# ML estimates

At the ML-RPBE level, PdIrB (1 0 0) (Fm-3m) shows a RPBE adsorption energy of S of -1.6 eV.
According to ML-r2SCAN, IrPd12P12Ge7 (1 1 1) (Pm-3m) has a ΔE_ads(NH3) at the r²SCAN level of -1.0 eV.
At the ML-r2SCAN level, PtBi (10-10) (P6_3/mmc) shows a DFT-r2SCAN adsorption energy of atomic hydrogen of -0.3 eV.
At the ML-RPBE level, Co3Pd8 (10-11) (R-3) shows a RPBE adsorption energy of H of -0.3 eV.